These calculated values have been blurred a little, so none is exact

approximate HSE06 hybrid DFT gives Ca on the Al site neighboring Hf on the Al site in α-aluminum oxide (space group R-3c) an Ec − ε(+2/+1) of 7.26 eV.

approximate HSE06 hybrid DFT predicts that Ge on the Zr site neighboring La on the Zr site in monoclinic zirconium dioxide (space group P21/c) (remark: the host may rearrange around Ge_Zr–La_Zr(+1)) has a binding energy of the complex for (Ge(Zr)–La(Zr))⁺¹ from Ge(Zr)⁺¹ + La(Zr)⁰ (energy released on pairing) of 0.68 eV.